ML-r²SCAN+rVV10 with HSE06 band edges predicts that the CaIn2P2(0001)/KDyS2(10-14) interface (remark: 4f levels left out) has a valence offset (film less substrate) of 2.23 eV.
ML-r²SCAN with HSE06's shift gives Ga0.81As0.19 glass (remark: a learned potential made the glass; this method failed a lab check) an estimated Tauc gap of 0.93 eV.
ML-r2SCAN meta-GGA gives HgRh3P2 in C2/m a shear modulus of 51 GPa.
ML-HSE06 hybrid DFT gives BaZnWO5 in C2/c, no. 15 an electronic permittivity of 4.11.
ML-HSE06+SOC gives In0.375Ga0.625As0.9375Sb0.0625/InAs0.875P0.125, pseudomorphic on GaAs(001) (remark: this method failed a lab check) an electron barrier from the first layer into the second of -0.20 eV.
an ML model of a dielectric-dependent hybrid+SOC gives β-Al0.75Ga1.25O3/β-Al1.5Ga0.5O3, pseudomorphic on β-Al1.25In0.25Ga0.5O3(−201) (remark: this method failed a lab check) an electron barrier from the first layer into the second of 0.65 eV.
ML-r2SCAN meta-GGA gives KNa2ScGa2F12 in I4/m, no. 87 a mean electron effective mass of 1.02 m_e.
ML-r2SCAN meta-GGA predicts that amorphous In57Ti43 oxide (remark: a learned potential made the glass) has a static dielectric constant of 21.3.
ML-r2SCAN meta-GGA predicts that amorphous Ni55Ta33Si12 (remark: a learned potential made the glass) has a formation energy of -0.24 eV/atom.
ML-r²SCAN+rVV10 predicts that the (11-21) surface plane of HgBe4Se5 in P-3m1, no. 164 has a surface energy of 0.52 J/m2.
ML-r²SCAN+rVV10 gives PtS2 monolayer contacted by TiS2 a unrelaxed work of separation of 0.26 J/m².
ML-r²SCAN+rVV10 predicts that Zn0.87Ge0.13Ox glass (remark: a learned potential made the glass) has a density of 5.35 g/cm³.
ML-r2SCAN meta-GGA gives Ag with Br in solid solution (800 K) a free energy of segregation to grain boundaries of -0.50 eV.
an ML model of a dielectric-dependent hybrid+SOC predicts that β-Al1.5In0.5O3/β-Ga2O3, pseudomorphic on β-Al0.25Ga1.75O3(−201) (remark: this method failed a lab check) has an electron barrier from the first layer into the second of -0.98 eV.
ML-r2SCAN meta-GGA gives In and Pt on each other's sites in Ba2Pt2In in C2/c (charge: 0) an energy to exchange two nearby atoms of 1.27 eV.
ML-r2SCAN meta-GGA gives the (10-12) surface plane of Hf2In3Sb6 in P63/mcm, no. 193 a work function of 4.38 eV.
ML-r²SCAN with HSE06 band edges predicts that LaS on Si(110) (remark: this method failed a lab check) has an electron barrier of 0.68 eV.
ML-r2SCAN meta-GGA gives Ag2Au6Zn3 in C2/m, no. 12 a formation energy of -0.12 eV/atom.
ML-r²SCAN with HSE06's shift predicts that amorphous Sb52Se25S17Te6 (remark: a learned potential made the glass; this method failed a lab check) has an estimated Tauc gap of 0.78 eV.
ML-HSE06 hybrid DFT predicts that RuFe4O8 in Cm, no. 8 has an estimated band gap of 1.68 eV.
ML-r²SCAN+rVV10 gives V(S)⁰ in ScS3 in Cmcm, no. 63 (S-rich chemical potentials) a formation energy of 0.17 eV.
ML-r²SCAN+U gives Sr2Te2MoO8 in P63/m, no. 176 (at 300 kelvin) an isotopically pure lattice thermal conductivity of 1.32 W/(m K).
ML-r2SCAN meta-GGA predicts that one lutetium and one germanium atom with their lattice sites swapped in Lu2GeO5 in Pnma, no. 62 (charge: 0) has an energy to exchange two nearby atoms of 3.60 eV.
ML-r2SCAN meta-GGA predicts that TiNb14Sn in Pnma, no. 62 has a formation energy of -0.03 eV/atom.
ML-r²SCAN+rVV10 predicts that the (1 0 0) surface plane of Na8GeSbAs3 in P-1, no. 2 has a surface energy of 0.40 J/m2.
ML-r²SCAN+rVV10 gives Ca3MoO6 in R-3, no. 148 a formation energy of -3.00 eV/atom.
ML-r²SCAN+U gives V(Re)⁰ in SnRe4O10 in Pmm2, no. 25 (Re-rich chemical potentials) a formation energy of 2.72 eV.
ML-r2SCAN meta-GGA gives Y2Cr2Ge5Au in C2/c, no. 15 a plasma frequency of 2.06 eV.
ML-r²SCAN+rVV10 gives R-3m KYS2(0001) on P42/mnm SnO2(100) (remark: this method failed a lab check) a work of separation of 0.44 J/m².
ML-r²SCAN+rVV10 with HSE06 band edges gives PtS2 monolayer contacted by Fe(110) (remark: this method failed a lab check) an electron barrier of 1.30 eV.
ML-r2SCAN meta-GGA gives V(Ag)⁰ in La6Ag4Sn2Au5 in Immm, no. 71 (Ag-rich chemical potentials) a formation energy of 0.69 eV.
ML-r²SCAN+rVV10 on a learned potential's paths predicts that gallium diffusing interstitially in Ga4SbP3 in Immm, no. 71 (path: the easiest) has a migration barrier of 0.44 eV.